IrCuH [P4/mmm], (101) surface
functional: an ML model of the study of adsorption in HSE06 (starting from r2SCAN's structures)
HSE06 ΔE_ads(H): -0.61 eV

Lu2Ge2O7(211) surface [Fd-3m]
functional: ML-r2SCAN meta-GGA
surface energy σ: 1.96 J m⁻²

AlF3(0001) deposited on CuGaTe2(110)
functional: ML-r2SCAN+rVV10
remark: this method failed a lab check
work of separation W_sep: 0.54 J m⁻²

amorphous Si85Zr15 oxynitride with 23% N
functional: ML-r2SCAN+rVV10
remark: a learned potential made the glass
E: 101 GPa

LaY(BF4)6 [R-3]
functional: ML-HSE06 hybrid DFT
estimated band gap: 9.44 eV

In0.25Ga0.75As0.25Sb0.75/InxAl1−xAs (x = 0.625) heterojunction grown on GaSb(001)
functional: ML-HSE06 + spin-orbit coupling
remark: this method failed a lab check
valence band step from In0.625Al0.375As to In0.25Ga0.75As0.25Sb0.75: 0.57 eV

In0.125Al0.5625Ga0.3125N/MgxZn1−xO (x = 0.375) heterojunction grown on Al0.9375Ga0.0625N(0001)
functional: ML-HSE06 + spin-orbit coupling
remark: this method failed a lab check
conduction band step from In0.125Al0.5625Ga0.3125N to Mg0.375Zn0.625O: -0.10 eV

RaCd2(AsO4)2 [R-3]
functional: ML-r2SCAN meta-GGA
hole effective mass mp*: 3.6 m0